According to ML-r²SCAN, a film of crystalline Zr₃CaN₄ on a-HfO₂, with 7 interfacial O atoms per nm² (remark: a learned potential made the glass) has a work of adhesion Wad for rigid separation of 3.88 J m-2. At the ML-PBEsol level, a WGe(110) slab [P2₁3] shows an E_surf of 1.92 J m-2.